Output of a DFT surrogate for real and hypothetical materials

With ML-r2SCAN+rVV10, we obtain for Be(0001) on CaO(001) (rock salt type) (remark: this method failed a lab check) a work of separation of 0.76 J/m².
With ML-r2SCAN+rVV10, we obtain for Ti(0001) on TiO2(101) (anatase structure) (remark: this method failed a lab check) a work of separation of 2.99 J/m².